Within ML-r²SCAN, rhombohedral Be2BiKF8 (R32) is found to have an ab-plane effective electron mass of 3 m₀. Na4Y3VO8 (R-3m) was studied in ML-r2SCAN+U, where its ab-plane effective electron mass equals 8 m₀. Within ML-r2SCAN+rVV10, trigonal SnBi4Te7 (P-3m1) is found to have an ab-plane effective electron mass of 0.16 m₀. tetragonal Sn2CaMgP4 (I-4) was studied in ML-r2SCAN+rVV10, where its ab-plane effective electron mass equals 0.28 m₀. Within ML-r2SCAN+rVV10, TbAgP2Se6 (P-31c) is found to have an ab-plane effective electron mass of 1.2 m₀. Within ML-r2SCAN+rVV10, rhombohedral InAsSe (R-3m) is found to have an ab-plane effective electron mass of 0.14 m₀. Within ML-r2SCAN+rVV10, tetragonal HgNa2Se2 (I4/mmm) is found to have an ab-plane effective electron mass of 0.7 m₀. Within ML-r²SCAN, tetragonal RuCaO4 (I41/a) is found to have an ab-plane effective electron mass of 3 m₀. trigonal ZnSrO2 (P3121) was studied in ML-r²SCAN, where its ab-plane effective electron mass equals 0.4 m₀. tetragonal NpInCsO4 (I4mm) was studied in ML-r²SCAN, where its ab-plane effective electron mass equals 2.5 m₀. Within ML-r²SCAN, KTlCdF6 (P312) is found to have an ab-plane effective electron mass of 0.8 m₀. Within ML-r²SCAN, CaMgSi (P4/nmm) is found to have an ab-plane effective electron mass of 0.27 m₀. Within ML-r²SCAN, trigonal TiCaTeO6 (P312) is found to have an ab-plane effective electron mass of 0.7 m₀. Within ML-r2SCAN+rVV10, Na6Li14Sn3Se16 (P-6m2) is found to have an ab-plane effective electron mass of 0.4 m₀. Within ML-r2SCAN+U+rVV10, CsMgBr3 (P63/mmc) is found to have an ab-plane effective electron mass of 0.3 m₀. tetragonal TiScNaO4 (P4/nmm) was studied in ML-r²SCAN, where its ab-plane effective electron mass equals 0.7 m₀. hexagonal BI3 (P63/m) was studied in ML-r2SCAN+rVV10, where its ab-plane effective electron mass equals 1.5 m₀. rhombohedral Ca3BN2Br3 (R32) was studied in ML-r2SCAN+rVV10, where its ab-plane effective electron mass equals 0.4 m₀. Within ML-r2SCAN+U, tetragonal TiAsMoO6 (P42nm) is found to have an ab-plane effective electron mass of 3 m₀. tetragonal Li3ScCr2O6 (P4/mmm) was studied in ML-r²SCAN, where its ab-plane effective electron mass equals 1.3 m₀. rhombohedral PbNiS2O8 (R-3) was studied in ML-r2SCAN+U, where its ab-plane effective electron mass equals 15 m₀. trigonal CrZrNiO6 (P-31c) was studied in ML-r2SCAN+U, where its ab-plane effective electron mass equals 2.8 m₀. Within ML-r²SCAN, tetragonal Al6Ca2O11 (P42/mnm) is found to have an ab-plane effective electron mass of 0.5 m₀. trigonal Al4Co2O9 (P-3c1) was studied in ML-r²SCAN, where its ab-plane effective electron mass equals 5 m₀. Within ML-r2SCAN+rVV10, ScSb3Te6 (R-3m) is found to have an ab-plane effective electron mass of 0.4 m₀. Within ML-r2SCAN+rVV10, CsYTe2 (R-3m) is found to have an ab-plane effective electron mass of 0.4 m₀. trigonal LuMnBiO6 (P-31c) was studied in ML-r2SCAN+U, where its ab-plane effective electron mass equals 0.9 m₀. Within ML-r²SCAN, rhombohedral RbAl3S2O14H6 (R-3m) is found to have an ab-plane effective electron mass of 0.5 m₀. rhombohedral KGa3S2O14H6 (R-3m) was studied in ML-r²SCAN, where its ab-plane effective electron mass equals 0.5 m₀. RbYbBi (P4/nmm) was studied in ML-r2SCAN+rVV10, where its ab-plane effective electron mass equals 0.4 m₀. Within ML-r2SCAN+rVV10, trigonal MgSe2O6F2 (P-3) is found to have an ab-plane effective electron mass of 0.7 m₀. tetragonal ordered Ba0.5Ca0.5ScF5 (I4/mmm) was studied in ML-r²SCAN, where its ab-plane effective electron mass equals 17 m₀.